{"compound": "YPtSi3", "space_group": "P2/m", "method": "ML-r²SCAN", "plasma frequency ωp [eV]": 3.89}
{"compound": "Ni2Pd2PtO6", "space_group": "R-3m", "method": "ML-HSE06", "predicted E_gap [eV]": 0.85}
{"compound": "CoSi2(110)/monolayer WSi2N4", "method": "ML-r2SCAN+rVV10", "energy per unit area to separate the interface into unrelaxed slabs [J m⁻²]": 0.35}
{"compound": "77SiO2–16TiO2–7La2O3 glass (mol%)", "method": "an ML model of a learned potential", "mass density [g/cm3]": 2.87}
{"compound": "Sb impurity in Ti at T = 800 K", "method": "ML-r²SCAN", "grain-boundary segregation free energy ΔG_seg [eV]": -0.30}
{"compound": "NVMg3", "space_group": "Pnma", "method": "ML-HSE06, on the structure from r2SCAN+U", "electronic dielectric constant": 12.2}
{"compound": "ZrTi2Ni6O12", "space_group": "P2/m", "method": "ML-r²SCAN", "shear modulus [GPa]": 77}
{"compound": "Pm-3m YPt3(100) on P63/mmc CuAlO2(10-10)", "method": "ML-r2SCAN+rVV10", "remark": "this method failed a lab check", "ideal work of separation (W_sep) [J m⁻²]": 1.51}